1. Ag2InAlSe4 in I-4: ML-HSE linear birefringence 0.024